Estimated by a model fitted to DFT

KAuO₂(001) [Pmmm] with a CaSO₄(100) [Cmcm] overlayer was studied in surrogate r2SCAN+rVV10, where its work of separation (WoS) equals 0.36 J m-2.